# ML estimates for possibly hypothetical materials

When a-La2O3–SiO2–Ta2O5 (40.3 mol% La2O3, 56.1 mol% SiO2, 3.6 mol% Ta2O5) is calculated with ML-r2SCAN+rVV10 (remark: a learned potential made the glass), the density is 5.19 g/cm³. When a-ZrO2–ZnO–SnO2–In2O3 (38.3 mol% ZrO2, 30.6 mol% ZnO, 21.9 mol% SnO2, 9.3 mol% In2O3) is calculated with ML-r2SCAN+rVV10 (remark: a learned potential made the glass), the density is 5.98 g/cm³.